# Approximate values from a learned model for known or invented materials (not calculations)

ML-r2SCAN+rVV10 run on BaUTlCuAg2Se5 (space group Cmcm), (001) surface, from the bulk band edges finished: ionization energy = 4.4 eV
ML-r²SCAN run on tetragonal Ag2HgSnS4 (space group I-42m), (001) surface plane, from the bulk band edges finished: ionization energy = 5.3 eV
ML-r²SCAN run on BaPbV2O7 (space group P21), (20-1) surface, from the bulk band edges finished: ionization energy = 6.9 eV
ML-r²SCAN run on monoclinic Mg3La2Cu2PtO10 (space group C2/m), (100) surface plane, from the bulk band edges finished: ionization energy = 4.7 eV
ML-HSE run on RbNa2PO4 (space group Pna21), (110) surface, from the bulk band edges finished: ionization energy = 5.6 eV
ML-r²SCAN run on rhombohedral Ca3MoO6 (space group R-3), (21-31) surface plane, from the bulk band edges finished: ionization energy = 5.8 eV
ML-r²SCAN run on cubic Ba2GaSbO6 (space group Fm-3m), (111) surface plane, from the bulk band edges finished: ionization energy = 4.9 eV
ML-HSE run on Ga4C3 (space group R-3m), (0001) surface, from the bulk band edges finished: ionization energy = 4.4 eV
ML-r²SCAN run on Ta3Ni5Sb5 (space group C2), (100) surface, from the bulk band edges finished: ionization energy = 4.7 eV
ML-HSE run on Rb2ZnV2O7 (space group P-421m), (100) surface, from the bulk band edges finished: ionization energy = 6.9 eV
ML-r2SCAN+rVV10 run on trigonal Cd3InGa3TeS6 (space group P3m1), (11-21) surface plane, from the bulk band edges finished: ionization energy = 4.9 eV
ML-HSE run on orthorhombic CaCd2O3 (space group Cmc21), (110) surface plane, from the bulk band edges finished: ionization energy = 5.9 eV
ML-r²SCAN run on orthorhombic Ba4Sr2H3N3 (space group Ama2), (120) surface plane, from the bulk band edges finished: ionization energy = 2.3 eV
ML-HSE run on trigonal SrMg2N2 (space group P-3m1), (10-11) surface plane, from the bulk band edges finished: ionization energy = 3.2 eV
ML-HSE run on monoclinic Na2SnTe4 (space group P21/c), (100) surface plane, from the bulk band edges finished: ionization energy = 5.3 eV
ML-r²SCAN run on CaCd2NpO6 (space group R3), (0001) surface, from the bulk band edges finished: ionization energy = 5.6 eV
ML-r2SCAN+U run on monoclinic GaAl3O6 (space group Pc), (102) surface plane, from the bulk band edges finished: ionization energy = 7.8 eV
ML-HSE run on cubic Rb2ZrCl6 (space group Fm-3m), (311) surface plane, from the bulk band edges finished: ionization energy = 8.0 eV
ML-r2SCAN+rVV10 run on cubic CaSe (space group Pm-3m), (100) surface plane, from the bulk band edges finished: ionization energy = 5.5 eV
ML-r²SCAN run on rhombohedral ZnHfWO6 (space group R3), (01-15) surface plane, from the bulk band edges finished: ionization energy = 8.0 eV
ML-r²SCAN run on tetragonal BPO4 (space group I-4), (100) surface plane, from the bulk band edges finished: ionization energy = 10.9 eV
ML-HSE run on orthorhombic Nb3O7F (space group Cmmm), (131) surface plane, from the bulk band edges finished: ionization energy = 8.3 eV
ML-HSE run on monoclinic KBiAs2S7 (space group P21/c), (110) surface plane, from the bulk band edges finished: ionization energy = 6.4 eV
ML-HSE run on Rb4PuTlF14 (space group C2/c), (111) surface, from the bulk band edges finished: ionization energy = 9.5 eV